Estimated by a model fitted to DFT

Crystal; Space group; Case; Theory; Binding energy associated with Zr_B(+1) + K_i(+1) → Zr_B–K_i(+2) [eV]
BN; F-43m; first-neighbour pair formed by an extra K atom between lattice sites and the Zr_B substitutional defect; ML-predicted HSE06; -0.38